Estimates, from a fitted model

# ML-estimated Poisson's ratio ν; ML-estimated formation enthalpy [eV/at.]; ML-estimated indentation hardness [GPa]; ML-estimated bulk modulus [GPa]
Lu₂Hf₂O₇ (lutetium hafnate) is 0.27 -3.8 13.7 180